## a-Nb2O5
ML-r2SCAN+rVV10 results
remark: a learned potential made the glass
Young's modulus: 64 GPa

## a-Si0.58Y0.23Al0.19O1.01N0.52
ML-r2SCAN+rVV10 results
remark: a learned potential made the glass
Young's modulus: 131 GPa